Output of a DFT surrogate for possibly hypothetical materials (not simulated directly)

According to ML-r2SCAN on a learned potential's paths, Ca vacancy diffusion in CaSiO$_{3}$ in C2/c, No. 15 (ion charge: 2, path: the easiest) has a migration barrier of 1.45 eV.

According to ML-HSE06 on a learned potential's paths, Cs hopping between interstitial positions in Cs$_{8}$Sc$_{6}$Se$_{3}$O$_{22}$ in P$\bar{3}$, No. 147 (ion charge: 2, path: the easiest) has a migration barrier of 0.42 eV.

According to ML-r2SCAN on a learned potential's paths, Si vacancy diffusion in LaMgSi$_{2}$ in I4$_{1}$/amd, No. 141 (path: the easiest) has a migration barrier of 0.81 eV.

At the ML-r2SCAN on a learned potential's paths level, Ga migration by the vacancy mechanism in Ni2ZnGa4 in R-3m (path: the easiest) shows a migration barrier of 0.73 eV.